According to ML-r2SCAN+rVV10 with HSE06 band edges, Zr at the Y position (Zr_Y) in Y3CuSnSe7 (No. 173) (in the growth that favours it most) (remark: further charges may be stable) has a formation energy with Fermi level in mid gap of 0.88 eV.
According to ML-r2SCAN+rVV10 with HSE06 band edges, Pb vacancy in Pb3InSe4Br (Pc) (in the growth that favours it most) (remark: further charges may be stable) has a formation energy with Fermi level in mid gap of 0.49 eV.
According to ML-r2SCAN+rVV10 with HSE06 band edges, interstitial Na (Na_i) in Se (selenium) (No. 152) (in the growth that favours it most) (remark: further charges may be stable) has a formation energy with Fermi level in mid gap of 1.42 eV.
According to an ML model of the study of a defect (r2SCAN, against HSE06's band edges), Ti at the Nb position (Ti_Nb) in GeNb2O6 (No. 15) (remark: further charges may be stable) has a defect's formation energy in mid-gap, under the growth that favours it of 0.11 eV.
At the ML-r2SCAN with HSE06 band edges level, B at the Ge position (B_Ge) in GeO2 (germanium dioxide) (No. 136) (in the growth that favours it most) (remark: further charges may be stable) shows a formation energy with Fermi level in mid gap of 2.20 eV.
According to ML-r2SCAN with HSE06 band edges, a Zr-on-Si antisite (Zr_Si) in Pb3ZrSi2O9 (No. 25) (in the growth that favours it most) (remark: further charges may be stable) has a formation energy with Fermi level in mid gap of 1.10 eV.
At the ML-r2SCAN with HSE06 band edges level, Mg at the Ga position (Mg_Ga) in GaPO4 (gallium phosphate) (No. 152) (in the growth that favours it most) (remark: further charges may be stable) shows a formation energy with Fermi level in mid gap of 0.52 eV.
At the ML model of the study of a defect (r2SCAN, against HSE06's band edges) level, Nb at the Ge position (Nb_Ge) in ZrGeO4 (zirconium germanate) (No. 88) (remark: further charges may be stable) shows a defect's formation energy in mid-gap, under the growth that favours it of 0.12 eV.
According to ML-r2SCAN+rVV10 with HSE06 band edges, Fe at the Bi position (Fe_Bi) in BiPSe4 (No. 73) (in the growth that favours it most) (remark: further charges may be stable) has a formation energy with Fermi level in mid gap of 0.84 eV.
At the ML-r2SCAN with HSE06 band edges level, Mg at the Ga position (Mg_Ga) in Ag2Ga2SeS3 (No. 5) (in the growth that favours it most) (remark: further charges may be stable) shows a formation energy with Fermi level in mid gap of 0.42 eV.
According to ML-r2SCAN+rVV10 with HSE06 band edges, a Te-on-Cd antisite (Te_Cd) in MgCd4Te5 (No. 160) (in the growth that favours it most) (remark: further charges may be stable) has a formation energy with Fermi level in mid gap of 1.57 eV.
According to ML-r2SCAN with HSE06 band edges, an O-on-Sn antisite (O_Sn) in TaNbSnO6 (No. 156) (in the growth that favours it most) (remark: further charges may be stable) has a formation energy with Fermi level in mid gap of 2.44 eV.
According to ML-r2SCAN with HSE06 band edges, a Sb-on-Mn antisite (Sb_Mn) in MnSbS2Cl (No. 62) (in the growth that favours it most) (remark: further charges may be stable) has a formation energy with Fermi level in mid gap of 0.63 eV.
According to ML-r2SCAN with HSE06 band edges, Ce at the La position (Ce_La) in LaCuOS (lanthanum copper oxysulfide) (No. 129) (in the growth that favours it most) (remark: further charges may be stable) has a formation energy with Fermi level in mid gap of 0.42 eV.
At the ML-r2SCAN with HSE06 band edges level, N at the O position (N_O) in Y2O3 (yttrium oxide) (No. 206) (in the growth that favours it most) (remark: further charges may be stable) shows a formation energy with Fermi level in mid gap of 1.73 eV.
According to an ML model of the study of a defect (r2SCAN, against HSE06's band edges), Al on Ga's site in InGa3P4 (P-43m) (remark: further charges may be stable) has a defect's formation energy in mid-gap, under the growth that favours it of -0.04 eV.
At the ML-r2SCAN with HSE06 band edges level, Ga at the Si position (Ga_Si) in BaSi2 (barium disilicide) (No. 62) (in the growth that favours it most) (remark: further charges may be stable) shows a formation energy with Fermi level in mid gap of 0.65 eV.
At the ML-r2SCAN with HSE06 band edges level, interstitial F in TlOsF6 (R-3m) (in the growth that favours it most) (remark: further charges may be stable) shows a formation energy with Fermi level in mid gap of 1.13 eV.
At the ML model of the study of a defect (r2SCAN+rVV10, against HSE06's band edges) level, Sr at the Ag position (Sr_Ag) in AgZnInSe3 (No. 8) (remark: further charges may be stable) shows a defect's formation energy in mid-gap, under the growth that favours it of 1.45 eV.
According to ML-r2SCAN+rVV10 with HSE06 band edges, Zn at the Ga position (Zn_Ga) in GaSb (gallium antimonide) (No. 216) (in the growth that favours it most) (remark: further charges may be stable) has a formation energy with Fermi level in mid gap of -0.21 eV.
At the ML model of the study of a defect (r2SCAN, against HSE06's band edges) level, interstitial Zn in MgMoO4 (C2/m) (remark: further charges may be stable) shows a defect's formation energy in mid-gap, under the growth that favours it of 1.04 eV.
At the ML model of the study of a defect (r2SCAN, against HSE06's band edges) level, interstitial H (H_i) in Ca3GeO (No. 62) (remark: further charges may be stable) shows a defect's formation energy in mid-gap, under the growth that favours it of 1.13 eV.
According to ML-r2SCAN with HSE06 band edges, Pm at the La position (Pm_La) in La3AgSiS7 (No. 173) (in the growth that favours it most) (remark: further charges may be stable) has a formation energy with Fermi level in mid gap of -0.01 eV.
According to ML-r2SCAN with HSE06 band edges, Mo on Zn's site in Sr2ZnMoO6 (Fm-3m) (in the growth that favours it most) (remark: further charges may be stable) has a formation energy with Fermi level in mid gap of -2.72 eV.